Estimates, from a fitted model

Table. ML-estimated thermal conductivity λ [W m⁻¹ K⁻¹].
Si₀.₉Zr₁.₁₂Ir₀.₉₃₁Rh₀.₀₄₉, 7.0
Sb₂PdS₆, 4.61
ZrBaSe₃, 0.79
GdSiIO₃, 2.51
AgTmSe2, 0.91
SrGa2SiTe6, 0.62
Bi₂Mn₂Zr, 3.48
SrH₂Se₂, 2.80
TiSe₃O₈, 1.70
PbLi₆BaF₁₂, 1.40
Mg3Zn2Ge2P6, 3.47
SmRb₂KF₆, 1.30
Y0.7Zr0.3O1.926, 3.30
LuBr₃, 1.48
NaCaSb, 2.18
Sb₄S₃, 0.96
Sn₆V₆Zr, 3.59
Si5Ag4As8Se24, 0.76
Ti3Ni3Sb4, 4.58
AgPS₂, 0.72
Si0.5Ge1.5PtO5, 7.2
rhombohedral GaCdTeP (space group R3m), 4.96
Mg₂SrP₂, 6.9
Rb2PdS2, 1.70
Bi₁₂V₄Gd, 3.39
cubic PtZrSb (space group F4̄3m), 5.3
tetragonal CuNiS₂ (space group I4̄2d), 7.3
Ni₂Cr₂BaH₂O₁₀, 2.47
Mn₅Sn₀.₇₈P₀.₂₂Al₂, 5.2
InBa₃Sb₃, 0.77
Zn₂Na₂As₂S₇F₂, 1.09
Ta₀.₈₄Nb₀.₁₆S₂, 10.0